Estimates from a network trained on simulations (not simulated directly):

ML-r2SCAN meta-GGA gives Y3Mg3PdSn2 in P-62m an incompressibility of 68 GPa.
ML-r2SCAN meta-GGA gives Ag2Ta3TeS6 in Amm2, No. 38 a formation enthalpy of -0.88 eV/atom.